These notes report only estimates from a machine-learned model of what the named methods would give, not calculations or measurements. Some random noise has been added.

The ML-predicted r²SCAN functional places the segregation energy for an extra oxygen atom between lattice sites at the interface that Si(111) forms with Ru (remark: an idealized interface) at -0.1 eV.
For the interface segregation energy (lowest-energy interface site minus semiconductor bulk site) of sulfur at a site normally held by Ge at the interface of RhSi (FeSi type) on Ge(001) (remark: an idealized interface), ML-predicted r²SCAN yields -2.6 eV.
For zinc substituting for Si at the plane of contact between Al (fcc) and Si(111) (remark: an idealized interface), we find the ML-predicted r²SCAN dopant segregation energy (best interface site relative to the semiconductor interior, negative if the interface is preferred) to be about -1.75 eV.
Density functional theory with ML-predicted r²SCAN puts the interfacial segregation energy (energy at the preferred interface site, taking the semiconductor interior as zero) for one iron atom in an interstitial position placed at the Yb-on-Si(111) interface (remark: an idealized interface) at about -1.74 eV.
The solute segregation energy (energy with the dopant at its preferred interface site less that with it in the semiconductor) that ML-predicted r²SCAN assigns to one arsenic atom in place of a host Si atom at the interface that Si(110) forms with CoSi (FeSi type) (remark: an idealized interface) is about -0.95 eV.
Entry for interstitial boron at the interface of Si(001) with an overlayer of alpha-FeSi2 (remark: an idealized interface): ML-predicted r²SCAN segregation energy (dopant energy at the best interface site minus that inside the semiconductor) = -3.0 eV.
The entry for an interstitial lithium atom in the interfacial region of a-Ba0.8La0.2O1.1/Si(001) (remark: an idealized interface; a learned potential made the glass) records the ML-predicted r²SCAN interfacial dopant segregation energy as -0.8 eV.
The table lists the ML-predicted r²SCAN segregation energy for the Yb/SiGe(110) heterointerface hosting the Ga_Si substitutional defect (remark: an idealized interface) as about -0.88 eV.
In ML-predicted r²SCAN, the best-site segregation energy (interface minus semiconductor interior) associated with one hafnium atom in an interstitial position at the interface that Si(001) forms with PdGe (remark: an idealized interface) is -2.78 eV.
For the hydrogen interstitial sitting between the TaN film and the Si(111) surface (remark: an idealized interface), the interface segregation energy (referenced to the dopant inside the semiconductor, negative if the best interface site attracts it) expected from ML-predicted r²SCAN is -1.1 eV.
Checked the ML-predicted r²SCAN solute segregation energy (energy with the dopant at its preferred interface site less that with it in the semiconductor) for the Ga_Si substitutional defect in the interfacial region of YIn3/Si(001) (remark: an idealized interface) and got -1.0 eV.
With exchange and correlation described by ML-predicted r²SCAN, the segregation energy (negative when the best interface site is more stable than a site inside the semiconductor) for interstitial hydrogen located at the Si(001)/Sr (fcc) boundary (remark: an idealized interface) is -1.8 eV.
When aluminum occupying one Si site at the interface of a-Ca0.8Ge0.2O1.2 on SiGe(001) (remark: an idealized interface; a learned potential made the glass) is treated with ML-predicted r²SCAN, the segregation energy per dopant atom is -0.77 eV.
Based on ML-predicted r²SCAN, the energy of segregation (dopant at the optimal interface site minus dopant in the semiconductor) for interstitial carbon located at the Si(111)/Pt boundary (remark: an idealized interface) is estimated at -3.3 eV.
The ML-predicted r²SCAN number for the segregation energy per atom (most stable interface position minus a position inside the semiconductor) of the platinum interstitial at an interface site in the Au (fcc)/Si(111) stack (remark: an idealized interface) is -1.12 eV.
